Estimated by a model fitted to DFT

NbSi2 (0001) [P6_222]/CaS (100) [Fm-3m] was studied in estimated r²SCAN+rVV10 (remark: this method failed a lab check: work of separation), where its interfacial work of separation equals 1.18 J m-2.
PbTiO3 (100) [Pm-3m]/CuInSe2 (110) [I-42d] was studied in estimated r²SCAN+rVV10, where its interfacial work of separation equals 0.72 J m-2.